# Machine-learning estimates for known or invented materials (not calculations)

[ML-r2SCAN+U] triclinic AgCrAsO₄F [P1̄, No. 2]: predicted Eg (direct) = 1.95 eV
[ML-DFT (r2SCAN)] monoclinic NpAc₂YO₈ [P2/m, No. 10]: predicted Eg (direct) = 0.96 eV